Compound	Method	Remark	Result
Zn₀.₉₃₇₅Mg₀.₀₆₂₅S/In₀.₈₇₅Al₀.₁₂₅P heterostructure, strained to InP (001)	ML-HSE06 with spin–orbit coupling	this method failed a lab check	electron barrier from the first layer into the second -0.17 eV
non-crystalline (HfO₂)₀.₇₆₃(ZrO₂)₀.₁₆₁(Al₂O₃)₀.₀₇₅	ML-r2SCAN	a learned potential made the glass	static dielectric constant 18.6